1. C18H16O5S [P-1], O vacancy: an ML model of the study of a defect (r2SCAN, against HSE06's band edges) (remark: further charges may be stable) mid-gap defect formation energy in the most favourable chemical-potential limit 0.5 eV